These calculated values have been blurred a little, so none is exact

4H-SiC, C_Si-Cl_C pair by approximate HSE06 (remark: C_Si–Cl_C(-1) can rearrange into a lower defect; C_Si–Cl_C can rearrange into a lower defect) => binding energy (Fermi level at the conduction band's bottom) 2.26 eV
monoclinic ZrO2 [P21/c], interstitial O atom with Si on the Zr sublattice as its nearest neighbour by approximate HSE06 => +1/0 thermodynamic level (from VBM) 1.28 eV
bixbyite Y2O3, Si_Y-Si_Y pair by approximate HSE06 (remark: the host may rearrange around Si_Y–Si_Y(0)) => position of the +2/0 level above the VBM 4.41 eV
GaN [P63mc], Al_Ga with a neighbouring V_Ga [-3], wurtzite by approximate r2SCAN => kinetic barrier to long-range diffusion (within the (0 0 1) plane) 2.09 eV